We used a machine-learned model to estimate what the named method would give for every value below; these are not calculations or measurements. Some random noise has been added.

Modelling Sb (0001) on Ta-ended Ta₂N (0001) with 11.0 atoms/nm² of S trapped beneath the film (remark: not checked against measurements) with ML-predicted r2SCAN, one finds that the relaxed interfacial work of separation is 0.0 J/m^2.
ML-predicted r²SCAN+rVV10 predicts the separation energy per unit area (after relaxation, impurity kept on the side that minimizes the energy) for an interface holding a sheet density of 6.0e14 B atoms per cm² between Re (0001) and MgWO₄ (1̄11) (remark: this method failed a lab check: a work of adhesion's change between two substrates) to be 1.3 J/m^2.
For reference, the ML-predicted r2SCAN relaxed work of separation (impurity left on the energetically preferred surface) for an overlayer of Sn (100) on TiN (001) with B at 1.20 monolayer coverage at the buried interface (remark: not checked against measurements) is about 1.23 J/m^2.
For the relaxed separation work (lower of the values for leaving the impurity on the film or on the substrate) of a layer of Co (0001) on a substrate of YOF (0001) with 1.3e15 F atoms per square centimetre sandwiched between them (remark: not checked against measurements), ML-predicted r2SCAN yields about 0.3 J/m^2.
This section concerns CuZn (110) in contact with N-ended tungsten carbide-type TaN (0001) across an interface containing Cl at a dose of 6.1e14 cm^-2 (remark: not checked against measurements), whose impurity-modified work of separation in ML-predicted r2SCAN is 0.51 J/m^2.
For a system consisting of Nb (110) in contact with SrO-ended SrTiO₃ (001) across an interface containing 0.80 ML of B (remark: this method failed a lab check: a work of adhesion's change between two substrates), the ML-predicted r²SCAN+rVV10 relaxed work of separation (impurity left on the energetically preferred surface) is 1.6 J/m^2.
In this work, the relaxed work of adhesion for a layer of RuAl (110) on a substrate of IrO₂ (110) with S at an areal density of 8.3 nm^-2 sandwiched between them (remark: this method has passed no lab check, and failed one on pairs that react) at the ML-predicted r²SCAN+rVV10 level is about 0.75 J/m^2.
Density functional theory with ML-predicted r2SCAN puts the separation energy per unit area (after relaxation, impurity kept on the side that minimizes the energy) for an interface holding S at 7.5 atoms per nm² between Mo (110) and C-ended W₂C (110) (remark: not checked against measurements) at about 0.50 J/m^2.
